Approximate values from a learned model (not calculations).

ML-r2SCAN+rVV10 with HSE06 band edges run on PrMg2(110) [Fd-3m]/Sr3SiO(010) [Pnma] Schottky contact (remark: this method failed a lab check; 4f levels left out) finished: Ec − EF at the interface = 0.49 eV